# Values estimated by a neural network for possibly hypothetical materials

Calculations on non-crystalline Ge$_{28}$Ta$_{5.7}$O$_{58.3}$N$_{8}$ with ML-r2SCAN (remark: a learned potential made the glass) yield a ΔE$_{form}$ of -2.06 eV atom⁻¹.

With ML-r2SCAN, we obtain for a (010) slab of Bi$_{2}$O$_{2}$(TeO$_{4}$) [Ccce, orthorhombic] (from the bulk band edges) an IP of 6.93 eV.

Calculations on the PtIn$_{2}$(110)/AlN(10$\bar{1}$0) interface with ML-r²SCAN+rVV10 with HSE06 band edges (remark: this method failed a lab check) yield a φ$_{Bn}$ of 3.12 eV.

With ML-r2SCAN, we obtain for BaGaF$_{5}$ (barium gallium fluoride) [C2/c, monoclinic] (remark: without LO-TO splitting) a highest phonon wavenumber at q = 0 (without LO–TO splitting) of 587 1/cm.

With ML-r²SCAN+U, we obtain for Ra$_{3}$Mn$_{2}$O$_{8}$ (radium manganese oxide) [R$\bar{3}$m, rhombohedral] a hole effective mass m$_{h}$* of 5.9 m_0.

With ML-r2SCAN, we obtain for the (114) surface of HfNbIr2 [P4/mmm] an E$_{vac}$ − E$_{F}$ of 4.08 eV.

With ML-HSE06+SOC, we obtain for In0.125Ga0.875As0.3125P0.6875/Al0.25Ga0.75As0.5625Sb0.4375 on GaAs(001) (remark: this method failed a lab check) a valence band offset E$_{v}$(In$_{0.125}$Ga$_{0.875}$As$_{0.3125}$P$_{0.6875}$) − E$_{v}$(Al$_{0.25}$Ga$_{0.75}$As$_{0.5625}$Sb$_{0.4375}$) of -0.71 eV.

With ML-HSE06, we obtain for a Mn-for-Ca substitution (MnCa) in CaPt$_{2}$Se$_{3}$ (calcium platinum selenide) [P4$_{1}$2$_{1}$2, tetragonal] (remark: further charges may be stable) a (+1/0) thermodynamic transition level above the valence band edge of 0.01 eV.